Estimates for ideal, clean interfaces

When ZrTe(112̄0) deposited on Ru(101̄0) is calculated with ML-estimated r2SCAN+rVV10, the ideal work of separation is 3.13 J m⁻².
We ran ML-estimated r2SCAN+rVV10 on Pm-3m YMg(110) on P63/mmc Mg(0001) and found that its ideal work of separation is 1.63 J m⁻².
We ran ML-estimated r2SCAN+rVV10 on TaB₂(101̄1) deposited on SrGa₄(103) and found that its ideal work of separation is 1.73 J m⁻².
We ran ML-estimated r2SCAN+rVV10 on W(110) on Mo2N(001) (anti-anatase structure) (remark: this method has passed no lab check, and failed one on pairs that react) and found that its ideal work of separation is 4.49 J m⁻².
We ran ML-estimated r2SCAN+rVV10 on Fm-3m NaF(100) on Fm-3m LaP(100) and found that its ideal work of separation is 0.38 J m⁻².
We ran ML-estimated r2SCAN+rVV10 on Cu₂SnTe₃(010) deposited on NaBr(100) (remark: this method failed a lab check: work of separation) and found that its ideal work of separation is 0.21 J m⁻².
When KBr(100) deposited on LaSF(001) is calculated with ML-estimated r2SCAN+rVV10, the ideal work of separation is 0.24 J m⁻².
We ran ML-estimated r2SCAN+rVV10 on Fm-3m Cu(100) on Pm-3n W(100) and found that its ideal work of separation is 4.7 J m⁻².
We ran ML-estimated r2SCAN+rVV10 on P-6m2 TaN(10-11) on Pnma K2SO4(001) (remark: this method failed a lab check: work of separation) and found that its ideal work of separation is 0.87 J m⁻².
When TiTc(111) deposited on LaRh₂(110) is calculated with ML-estimated r2SCAN+rVV10, the ideal work of separation is 4.18 J m⁻².
When TiW(110) [bcc (110)] deposited on TbHg(100) is calculated with ML-estimated r2SCAN+rVV10, the ideal work of separation is 3.13 J m⁻².
We ran ML-estimated r2SCAN+rVV10 on FePt(100) deposited on ZrB₂(101̄1) and found that its ideal work of separation is 3.84 J m⁻².
We ran ML-estimated r2SCAN+rVV10 on ScBO₃(101̄1) deposited on Ca₂Ga₂O₅(010) and found that its ideal work of separation is 1.21 J m⁻².
When Ba₂Nb₅O₉(001) deposited on FeNi₃(110) is calculated with ML-estimated r2SCAN+rVV10, the ideal work of separation is 2.21 J m⁻².
When Ag(110) deposited on ilmenite-type CaSnO₃(101̄4) is calculated with ML-estimated r2SCAN+rVV10 (remark: this method failed a lab check: work of separation), the ideal work of separation is 1 J m⁻².
When NdB₆(111) deposited on WN(0001) is calculated with ML-estimated r2SCAN+rVV10, the ideal work of separation is 4.76 J m⁻².